Approximate values from a learned model for real and hypothetical materials

formula  functional  remark  result
amorphous La₀.₅₃Si₀.₄₇O₁.₇₃₅  ML-r²SCAN  a learned potential made the glass  estimated E_gap (incl. tail states) 4.51 eV
amorphous Si58Y42 oxynitride with 28% N  ML-HSE  a learned potential made the glass  estimated E_gap (incl. tail states) 4.53 eV
amorphous Al81Si14Ta5 oxide  ML-HSE  a learned potential made the glass  estimated E_gap (incl. tail states) 5.34 eV
amorphous Ga49As14Se16Te21  ML-r2SCAN+D3  a learned potential made the glass  estimated band gap excluding tail states 1.59 eV